# Approximate values from a learned model for real and hypothetical materials (not simulated directly)

With ML-r²SCAN, we obtain for NiSn(BO3)2 in R-3 an effective mass of the electron polaron of 0.91 mₑ.